Values estimated by a neural network for materials that may not exist (not first-principles results)

ML-r2SCAN+rVV10 predicts that an orthorhombic SrY2Si3Se10(011) slab [Ibca] has a valence band maximum below the vacuum level of 5.76 eV. ML-r2SCAN+rVV10 with HSE06 band edges predicts that rubidium auride oxide (110) on an arsenic telluride (201) substrate has an E_v(film) - E_v(substrate) of 0.18 eV. an ML model of a dielectric-dependent hybrid + spin-orbit coupling predicts that the junction between La0.5Y0.5InO3 and barium stannate, coherently strained to (001)-oriented BaZrO3 (remark: this method failed a lab check) has an E_v(first layer) - E_v(second layer) of 0.44 eV. ML-DFT-r2SCAN gives largely disordered IrLu on a-Al2O3, with 7 O/nm² at the interface (remark: a learned potential made the glass; this method failed a lab check) a metal gate effective work function of 3.88 eV. ML-DFT-r2SCAN predicts that Bi3Zr on amorphous Al2O3 (remark: a learned potential made the glass; this method failed a lab check) has a metal gate effective work function of 4.18 eV. ML-r2SCAN+rVV10 with HSE06 band edges predicts that barium zincate (10-10) on a potassium bromide (100) substrate, coincidence cell 2 has an E_v(film) - E_v(substrate) of 1.02 eV. ML-r2SCAN+rVV10 gives indium(101)/yttrium oxyfluoride (0001) (remark: this method failed a lab check) an interface separation energy of 0.32 J m-2. an ML model of a dielectric-dependent hybrid + spin-orbit coupling predicts that the junction between β-Al1.5In0.5O3 and β-Al1.5Ga0.5O3, coherently strained to (010)-oriented β-Ga2O3 (remark: this method failed a lab check) has an E_v(first layer) - E_v(second layer) of -0.12 eV. ML-PBEsol+U predicts that rhombohedral Ra4ZnF10 [R-3m] (remark: without LO-TO splitting) has a maximum zone-center phonon frequency (no LO-TO splitting) of 383 cm-1. ML-r2SCAN+rVV10 predicts that the Se_Si + Si_Se antisite pair in orthorhombic Ag2SiSe3 [Cmc2_1] (charge: 0) has a total energy change on exchanging the positions of two nearby atoms of 2.81 eV. ML-r2SCAN+rVV10 predicts that In2SiTe [I-42d] has a shear modulus of 22.2 GPa. ML-DFT-r2SCAN predicts that a dilute Mg impurity in face-centered cubic silver has a heat of solution ΔH_sol from the pure element of -0.55 eV. ML-HSE06 + spin-orbit coupling predicts that the junction between AlAs0.875P0.125 and indium phosphide, coherently strained to (001)-oriented GaAs0.75P0.25 (remark: this method failed a lab check) has an E_c(second layer) - E_c(first layer) of -0.18 eV. ML-DFT-r2SCAN gives orthorhombic ScAlGeO5 [Pbam] a predicted electronic band gap of 4.39 eV. ML-DFT-r2SCAN predicts that hexagonal Sc4InSnN2 [P-6m2] has a plasma energy ħω_p of 3.92 eV. ML-DFT-r2SCAN gives monoclinic Tb2Pt2Mg [C2/c] (remark: without LO-TO splitting) a maximum zone-center phonon frequency (no LO-TO splitting) of 239 cm-1.